amorphous (Si0.53Ge0.33Zr0.14)O2
functional: ML-r2SCAN meta-GGA
remark: a learned potential made the glass
static dielectric constant ε_0: 5.6

amorphous scandium-boron-hydrogen (30 at.% Sc, 66 at.% B and 4 at.% H, 2.212 g/cm3)
functional: ML-r2SCAN meta-GGA
remark: a learned potential made the glass
static dielectric constant ε_0: 17

amorphous Si-K-B-Na-O (cation ratio Si:K:B:Na = 51:35:10:4)
functional: ML-r2SCAN meta-GGA
remark: a learned potential made the glass
static dielectric constant ε_0: 5.7

amorphous Al-doped SrO (5 cation % Al)
functional: ML-r2SCAN meta-GGA
remark: a learned potential made the glass
static dielectric constant ε_0: 14

amorphous Te-Bi-Ge-O (cation ratio Te:Bi:Ge = 49:48:3)
functional: ML-r2SCAN meta-GGA
remark: a learned potential made the glass
static dielectric constant ε_0: 25

amorphous Zr-Ta-Hf-Si-O (cation ratio Zr:Ta:Hf:Si = 45:22:20:13)
functional: ML-r2SCAN meta-GGA
remark: a learned potential made the glass
static dielectric constant ε_0: 18

amorphous Zr23.4Hf10.5O62.8N3.3
functional: ML-r2SCAN meta-GGA
remark: a learned potential made the glass
static dielectric constant ε_0: 23

amorphous silver-tellurium-selenium (4 at.% Ag, 18 at.% Te and 78 at.% Se)
functional: ML-r2SCAN meta-GGA
remark: a learned potential made the glass
static dielectric constant ε_0: 16